Neural-network predictions (not first-principles results)

Crystal, Space group, System, Method, Phonon thermal conductivity of the isotopically pure crystal [W/(m K)]
SrZnCr₄S₈, F4̄3m, at 300 K, ML-r2SCAN, 6.0